Learned estimates of DFT results for known or invented materials (not simulated directly):

[ML-r2SCAN with HSE06 band edges] ScNiGa2 on ZnTe(001) (remark: this method failed a lab check): electron barrier = 1.00 eV